Rough figures, taken from calculations and perturbed at random

ferroelectric orthorhombic HfO2, nearest-neighbour configuration of a single Si atom replacing Hf and Y occupying one Hf site | approximate HSE06 | distance of the -1/-3 level below the conduction band 0.75 eV